Machine-learning estimates for possibly hypothetical materials (not first-principles results):

compound; space group; method; E(VB) − E(VB−1) [eV]
Nb₂InCuP₂O₁₃; C2/c, monoclinic; ML-DFT-r2SCAN; 0.00
Rb2CaHgSb2; Pmc21; ML-r2SCAN+rVV10; 0.01
BaSr₂Sn₂GeS₈; P312, trigonal; ML-r2SCAN+rVV10; 0.73
SrCoIO6; P312; ML-DFT-r2SCAN; 0.02
TlSbSiO₅; R3̄, rhombohedral; ML-r2SCAN+rVV10; 0.83
Mg₇O₆(OH)F; P3̄m1, trigonal; ML-r2SCAN+rVV10; 0.00
K2TeBr6; R-3; ML-r2SCAN+rVV10; 0.50
FrBi(WO4)2; R-3; ML-DFT-r2SCAN; 0.72
LiGaI₄ (lithium tetraiodogallate); P2₁/c, monoclinic; ML-r2SCAN+rVV10; 0.00
VNdO₄; I4̄, tetragonal; ML-DFT-r2SCAN; 0.00
B₂Te₃; P2₁/c, monoclinic; ML-r2SCAN+rVV10; 0.01
SmPO₄ (samarium phosphate); C2, monoclinic; ML-DFT-r2SCAN; 0.06
Y₂TeO₆; P6₃/m, hexagonal; ML-DFT-r2SCAN; 0.00
Ba₃CaAl₂N₆; P3̄m1, trigonal; ML-DFT-r2SCAN; 0.04
N7H4O3Pb; P21/c; ML-r2SCAN+rVV10; 0.00
K₂Na₁₂Se₇; P3̄, trigonal; ML-DFT-r2SCAN; 0.00
SrS₄Cl₆; P1̄, triclinic; ML-r2SCAN+rVV10; 0.01
CsRbTiSeS₂; C2/m, monoclinic; ML-r2SCAN+rVV10; 0.09
Al₂ErSe₄; P4/nnc, tetragonal; ML-r2SCAN+rVV10; 0.00
Tl₃I₂Cl; C2/c, monoclinic; ML-r2SCAN+rVV10; 0.15
CaCeTiBeN₄; P2₁/c, monoclinic; ML-DFT-r2SCAN; 0.00
CsPbICl₂; P4/mbm, tetragonal; ML-r2SCAN+rVV10; 1.10
SrNi₃F₈; Cm, monoclinic; ML-DFT-r2SCAN; 0.08
Ca6NP3; P21/m; ML-r2SCAN+rVV10; 0.03